Machine-learning estimates, not calculations

Ce(111)/zircon-structured ZrSiO4(101) was studied in surrogate r2SCAN+rVV10 (remark: this method failed a lab check: a work of adhesion's change between two substrates), where its ideal work of separation equals 2.1 J m⁻².
PrMg2(111) on TbTe(100) was studied in surrogate r2SCAN+rVV10, where its ideal work of separation equals 1.3 J m⁻².
K2MgH4(001) on NaMgAs(001) was studied in surrogate r2SCAN+rVV10, where its ideal work of separation equals 0.3 J m⁻².
Na2S(111) on PrBr3(10-10) was studied in surrogate r2SCAN+rVV10, where its ideal work of separation equals 0.2 J m⁻².
Within surrogate r2SCAN+rVV10, Ti2O3(11-20) on TaRu(101) is found to have an ideal work of separation of 3.7 J m⁻².
Cmcm TiSi2(010) on Pm-3m Pd3Sn(100) was studied in surrogate r2SCAN+rVV10, where its ideal work of separation equals 4.1 J m⁻².
Within surrogate r2SCAN+rVV10, NbRu(101) on Ba3SnO(111) is found to have an ideal work of separation of 2.2 J m⁻².
Ru(0001) on W2B(211) was studied in surrogate r2SCAN+rVV10, where its ideal work of separation equals 5.7 J m⁻².
Within surrogate r2SCAN+rVV10, Pm-3n V3Ge(110) on P213 PdGa(110) is found to have an ideal work of separation of 4.7 J m⁻².
Within surrogate r2SCAN+rVV10, NiSi(001) on CaF2(111) (remark: this method failed a lab check: work of separation) is found to have an ideal work of separation of 0.6 J m⁻².
Within surrogate r2SCAN+rVV10, LuMg(111) on LaRh2(111) is found to have an ideal work of separation of 3.5 J m⁻².
KSnAs(10-10) on SrCuAs(10-10) was studied in surrogate r2SCAN+rVV10, where its ideal work of separation equals 0.8 J m⁻².
NiSi2(111) on YCu5(0001) was studied in surrogate r2SCAN+rVV10, where its ideal work of separation equals 3 J m⁻².
Within surrogate r2SCAN+rVV10, TaC(100) on BaCl2(100) (remark: this method failed a lab check: work of separation) is found to have an ideal work of separation of 0.6 J m⁻².
FePt(001) on ZnV2O6(201) was studied in surrogate r2SCAN+rVV10 (remark: this method failed a lab check: work of separation), where its ideal work of separation equals 2.4 J m⁻².
Within surrogate r2SCAN+rVV10, Fe(110)/rock salt-structured MgO(110) (remark: this method failed a lab check: a work of adhesion's change between two substrates) is found to have an ideal work of separation of 2.1 J m⁻².
LaRu2(100) on YB2(11-20) was studied in surrogate r2SCAN+rVV10, where its ideal work of separation equals 3.5 J m⁻².
Within surrogate r2SCAN+rVV10, NbP(001) on Zn3Mo2O9(001) (remark: this method failed a lab check: work of separation) is found to have an ideal work of separation of 2.5 J m⁻².
Within surrogate r2SCAN+rVV10, Dy(0001) on CoGe2(110) is found to have an ideal work of separation of 3.5 J m⁻².
TiO(201) on bcc W(110) was studied in surrogate r2SCAN+rVV10, where its ideal work of separation equals 3.5 J m⁻².
Ta3S2(010) on AlP(110) was studied in surrogate r2SCAN+rVV10 (remark: this method failed a lab check: work of separation), where its ideal work of separation equals 0.3 J m⁻².
Within surrogate r2SCAN+rVV10, Ti(0001)/α-MoB-structured WB(110) (remark: this method has passed no lab check, and failed one on pairs that react) is found to have an ideal work of separation of 5.1 J m⁻².
AcH2(110) on BaMg2P2(0001) was studied in surrogate r2SCAN+rVV10 (remark: this method failed a lab check: work of separation), where its ideal work of separation equals 1 J m⁻².
Within surrogate r2SCAN+rVV10, Cmcm NiB(111) on I4/mmm K2MgH4(001) (remark: this method failed a lab check: work of separation) is found to have an ideal work of separation of 0.7 J m⁻².
Sm2O2Se(01-11) on YScO3(001) was studied in surrogate r2SCAN+rVV10, where its ideal work of separation equals 1.3 J m⁻².
P-62m Pt2Ge(11-21) on P63/mmc K3As(10-10) was studied in surrogate r2SCAN+rVV10 (remark: this method failed a lab check: work of separation), where its ideal work of separation equals 1.1 J m⁻².
RhSi(100) on PdCoO2(01-12) was studied in surrogate r2SCAN+rVV10, where its ideal work of separation equals 2 J m⁻².
Within surrogate r2SCAN+rVV10, P21/c MoO2(010) on P-3m1 Ba5Nb4O15(0001) (remark: this method failed a lab check: work of separation) is found to have an ideal work of separation of 0.7 J m⁻².
Within surrogate r2SCAN+rVV10, P4/mbm V3B2(110) on Im-3m Cr(110) is found to have an ideal work of separation of 6.5 J m⁻².
Within surrogate r2SCAN+rVV10, PaIr3(100) on Ti4O5(100) is found to have an ideal work of separation of 4.1 J m⁻².
Within surrogate r2SCAN+rVV10, P212121 Ag2SiO3(001) on Pnma PbBi2S4(001) is found to have an ideal work of separation of 1.1 J m⁻².
Fm-3m YSe(100) on R-3 CaSnO3(01-12) was studied in surrogate r2SCAN+rVV10 (remark: this method failed a lab check: work of separation), where its ideal work of separation equals 2.1 J m⁻².